| crystal | space group | system | theory | remark | result |
|---|---|---|---|---|---|
| GeTeSe(102) | P2₁/m, no. 11 | - | ML-r²SCAN+rVV10 | - | surface energy 0.25 J/m2 |
| NaGdTe₂ | Fd3̄m, no. 227 | - | ML-r²SCAN+rVV10 | - | static dielectric constant 14.9 |
| IrAg | Pm3̄m, no. 221 | neutral Ir vacancy (V_Ir), Ir-rich regime | ML-r²SCAN | - | formation energy 0.30 eV |
| monolayer WSSe (Se side down) supported on TaN(100) | - | - | ML-r²SCAN+rVV10 with HSE06 band edges | this method failed a lab check | electron barrier 0.43 eV |